AgNbO3/KSb0.5Nb0.5O3 heterostructure, pseudomorphic on La0.5Y0.5Ga0.25Sc0.75O3(001) by an ML model of a dielectric-dependent hybrid+SOC (remark: this method failed a lab check) => valence band step from KNb0.5Sb0.5O3 to AgNbO3 1.13 eV
β-AlGa0.5In0.5O3/β-Ga1.5Al0.5O3 heterostructure, pseudomorphic on β-Al0.5In0.5GaO3(010) by an ML model of a dielectric-dependent hybrid+SOC (remark: this method failed a lab check) => valence band step from β-Al0.5Ga1.5O3 to β-AlIn0.5Ga0.5O3 -0.18 eV
β-AlIn0.5Ga0.5O3/β-Al1.25In0.5Ga0.25O3 on β-Al1.25Ga0.75O3(010) by an ML model of a dielectric-dependent hybrid+SOC (remark: this method failed a lab check) => valence band step from β-Al1.25In0.5Ga0.25O3 to β-AlIn0.5Ga0.5O3 0.11 eV
β-Al0.75In0.5Ga0.75O3/β-Ga1.25Al0.75O3 heterostructure, pseudomorphic on β-In2O3(001) by an ML model of a dielectric-dependent hybrid+SOC (remark: this method failed a lab check) => valence band step from β-Al0.75Ga1.25O3 to β-Al0.75In0.5Ga0.75O3 0.06 eV